Estimates for ideal, clean interfaces

a film of orthorhombic PtSi(101) on CsCl-type YbPd(111) was studied in surrogate r²SCAN+rVV10, where its work of separation equals 3.06 J/m².
P42/mnm CrO2(110) on R-3m Ti8C5(01-12) was studied in surrogate r²SCAN+rVV10, where its work of separation equals 5.84 J/m².